According to ML-hybrid DFT (HSE06), the (11-22) surface of CeCrF6 (P312) (from the bulk band edges) has an ionization potential of 7.19 eV.
According to ML-hybrid DFT (HSE06), LaO3Cs3(10-10) (P6_3/m, hexagonal) (from the bulk band edges) has an ionization potential of 3.02 eV.
According to ML-DFT (r2SCAN), BaCuAsO4F(001) (P2_12_12_1, orthorhombic) (from the bulk band edges) has an ionization potential of 5.42 eV.
According to ML-r2SCAN+U, Fe4CdO5(123) (Immm, orthorhombic) (from the bulk band edges) has an ionization potential of 3.98 eV.
At the ML-DFT (r2SCAN) level, Ca5N3H(10-10) (P6_3/mcm, hexagonal) (from the bulk band edges) shows an ionization potential of 2.97 eV.
According to ML-hybrid DFT (HSE06), the (0001) surface of Si2Te3 (R-3) (from the bulk band edges) has an ionization potential of 5.66 eV.
At the ML-DFT (r2SCAN) level, Rb3NpO4(OH)2·H2O(100) (P2_1/c, monoclinic) (from the bulk band edges) shows an ionization potential of 4.79 eV.
At the ML-hybrid DFT (HSE06) level, WTiO4(110) (Pnna, orthorhombic) (from the bulk band edges) shows an ionization potential of 5.38 eV.
According to ML-DFT (r2SCAN), the (0001) surface of BiRuSbO6 (P-31c) (from the bulk band edges) has an ionization potential of 4.11 eV.
According to ML-hybrid DFT (HSE06), CaFe2S4O12(010) (P2/c, monoclinic) (from the bulk band edges) has an ionization potential of 7.63 eV.
At the ML-hybrid DFT (HSE06) level, the (10-10) surface plane of CrSi2 (chromium disilicide) (P6_222, hexagonal) (from the bulk band edges) shows an ionization potential of 4.36 eV.
At the ML-hybrid DFT (HSE06) level, TiBaN2(10-1) (P2_1/c, monoclinic) (from the bulk band edges) shows an ionization potential of 2.96 eV.
At the ML-hybrid DFT (HSE06) level, LaBrClF(20-3) (C2, monoclinic) (from the bulk band edges) shows an ionization potential of 8.45 eV.
According to ML-DFT (r2SCAN), the (001) surface of CuPaO3Cl (P-1) (from the bulk band edges) has an ionization potential of 7.11 eV.
At the ML-DFT (r2SCAN) level, the (100) surface plane of KAlF4 (potassium tetrafluoroaluminate) (P4_2/nmc, tetragonal) (from the bulk band edges) shows an ionization potential of 8.38 eV.
According to ML-hybrid DFT (HSE06), MgAu2SiS4(010) (Pmn2_1, orthorhombic) (from the bulk band edges) has an ionization potential of 6.00 eV.
At the ML-DFT (r2SCAN) level, Cu2BaO2(101) (I4_1/amd, tetragonal) (from the bulk band edges) shows an ionization potential of 2.61 eV.
According to ML-hybrid DFT (HSE06), MgNa2I4(010) (Pmn2_1, orthorhombic) (from the bulk band edges) has an ionization potential of 7.04 eV.
According to ML-DFT (r2SCAN), Mg6OTe5(131) (C2/m, monoclinic) (from the bulk band edges) has an ionization potential of 4.87 eV.
At the ML-DFT (r2SCAN) level, the (10-11) surface plane of Be3N2 (beryllium nitride) (R-3c, rhombohedral) (from the bulk band edges) shows an ionization potential of 5.28 eV.
At the ML-hybrid DFT (HSE06) level, the (012) surface of NdCuS2 (P21/c) (from the bulk band edges) (remark: 4f levels left out) shows an ionization potential of 5.25 eV.
According to ML-hybrid DFT (HSE06), AuGaO3(10-14) (R-3, rhombohedral) (from the bulk band edges) has an ionization potential of 8.29 eV.
At the ML-hybrid DFT (HSE06) level, C14H16Ag2F6N6O8S2(001) (C2/m, monoclinic) (from the bulk band edges) shows an ionization potential of 6.17 eV.
According to ML-hybrid DFT (HSE06), LaAgSe2O8(001) (P-1, triclinic) (from the bulk band edges) has an ionization potential of 8.13 eV.
At the ML-r2SCAN+rVV10 level, the (0001) surface of NdAg3Te3 (R-3) (from the bulk band edges) (remark: 4f levels left out) shows an ionization potential of 5.22 eV.
According to ML-hybrid DFT (HSE06), VCs2PoSe2(40-3) (C2/m, monoclinic) (from the bulk band edges) has an ionization potential of 4.08 eV.
According to ML-DFT (r2SCAN), the (100) surface plane of MgTiO3 (magnesium titanate) (I4/mcm, tetragonal) (from the bulk band edges) has an ionization potential of 6.98 eV.
According to ML-DFT (r2SCAN), Tl2CuZr2O14Te2(010) (P-1, triclinic) (from the bulk band edges) has an ionization potential of 7.02 eV.
At the ML-hybrid DFT (HSE06) level, Ba3O8(011) (Pmma, orthorhombic) (from the bulk band edges) shows an ionization potential of 4.76 eV.
At the ML-DFT (r2SCAN) level, the (01-12) surface of ZnIrF6 (R-3) (from the bulk band edges) shows an ionization potential of 7.79 eV.
According to ML-hybrid DFT (HSE06), AlInHgO4(010) (Cmcm, orthorhombic) (from the bulk band edges) has an ionization potential of 8.04 eV.
According to ML-r2SCAN+rVV10, C9H5ClN2OS(-221) (P-1, triclinic) (from the bulk band edges) has an ionization potential of 5.72 eV.